Rough figures, taken from calculations and perturbed at random.

For a substitutional Se impurity (Ge or Si site) at the Si0.75Ge0.25-on-Si(001) interface (1.69×10¹⁴ cm⁻²) (remark: the alloy is an ordered stand-in), the partitioning energy (bulk Si0.75Ge0.25 minus bulk Si) at the approximate r2SCAN level of theory is about -0.02 eV.
Approximate r2SCAN partitioning energy (bulk Al0.5Ga0.5As minus bulk GaAs) for Mg_Al or Mg_Ga at the Al0.5Ga0.5As/GaAs(001) interface (1.56×10¹⁴ cm⁻²): about -0.01 eV.
With exchange and correlation described by approximate HSE06, the partitioning energy (bulk Ge minus bulk Si) for S substituting for Ge or Si at the Ge/Si(110) heterointerface (1.59×10¹⁴ cm⁻²) is about -0.38 eV.
The approximate HSE06 value of the partitioning energy (bulk Si0.75Ge0.25 minus bulk Si) for Cu as an interstitial at the interface of Si0.75Ge0.25 on Si(110) (1.19×10¹⁴ per cm²) (remark: the alloy is an ordered stand-in) is about 0.06 eV.
For the partitioning energy (bulk AlAs minus bulk GaAs) for Sn_Al or Sn_Ga at the AlAs/GaAs(001) interface (1.56×10¹⁴ cm⁻²), the approximate HSE06 value is about -0.13 eV.
Next is Pb substituting for Ge or Si at the Ge/Si(111) heterointerface (1.95×10¹⁴ cm⁻²), where approximate r2SCAN puts the partitioning energy (bulk Ge minus bulk Si) at -0.08 eV.
For substitutional Se on the P site at the In0.5Al0.5P/In0.5Ga0.5P(001) interface (1.55×10¹⁴ cm⁻²), the approximate HSE06 partitioning energy (bulk In0.5Al0.5P minus bulk In0.5Ga0.5P) is about 0.02 eV.
At the approximate HSE06 level, the partitioning energy (bulk Si0.5Ge0.5 minus bulk Ge) for substitutional Mg on Ge or Si sites at the Si0.5Ge0.5/Ge(001) interface (1.55×10¹⁴ cm⁻²) (remark: the alloy is an ordered stand-in) is about 0.43 eV.
Q: What is the approximate HSE06 partitioning energy (bulk In0.5Al0.5P minus bulk In0.5Ga0.5P) for F as an interstitial at the interface of In0.5Al0.5P on In0.5Ga0.5P(001) (1.55×10¹⁴ per cm²)? A: about -0.66 eV.
Next is the In0.5Ga0.5As/InP(001) heterojunction with an interfacial Cu interstitial (1.43×10¹⁴ cm⁻²), where approximate HSE06 puts the partitioning energy (bulk In0.5Ga0.5As minus bulk InP) at -0.2 eV.
With exchange and correlation described by approximate HSE06, the partitioning energy (bulk In0.5Ga0.5P minus bulk GaAs) for B_Ga or B_In at the In0.5Ga0.5P/GaAs(001) interface (1.56×10¹⁴ cm⁻²) is -0.12 eV.
For interstitial Cu at the Si0.75Ge0.25/Si(110) interface (1.19×10¹⁴ cm⁻²) (remark: the alloy is an ordered stand-in), the approximate HSE06 partitioning energy (bulk Si0.75Ge0.25 minus bulk Si) is -0.03 eV.
The partitioning energy (bulk In0.25Ga0.75N minus bulk GaN) for the In0.25Ga0.75N/GaN(0001) heterojunction with an interfacial Cu interstitial (2.85×10¹⁴ cm⁻²), according to approximate r2SCAN, is -0.44 eV.
The approximate HSE06 result for the partitioning energy (bulk Al0.25Ga0.75As minus bulk GaAs) of the Al0.25Ga0.75As/GaAs(001) heterojunction with an interfacial H interstitial (1.56×10¹⁴ cm⁻²) is about -0.12 eV.
The approximate HSE06 result for the partitioning energy (bulk Si0.5Ge0.5 minus bulk Si) of S in place of Ge or Si at the interface of Si0.5Ge0.5 on Si(111) (1.95×10¹⁴ per cm²) (remark: the alloy is an ordered stand-in) is 0.0 eV.
The value we adopt for the approximate HSE06 partitioning energy (bulk In0.25Ga0.75N minus bulk GaN) of substitutional C on the N site at the In0.25Ga0.75N/GaN(0001) interface (2.85×10¹⁴ cm⁻²) is -0.12 eV.
Within approximate HSE06, the partitioning energy (bulk AlAs minus bulk GaAs) for Cd in place of Al or Ga at the interface of AlAs on GaAs(001) (1.56×10¹⁴ per cm²) comes to 0.13 eV.
Note on the In0.5Al0.5P/In0.5Ga0.5P(001) heterojunction with an interfacial H interstitial (1.55×10¹⁴ cm⁻²): partitioning energy (bulk In0.5Al0.5P minus bulk In0.5Ga0.5P) with approximate r2SCAN is 0.1 eV.
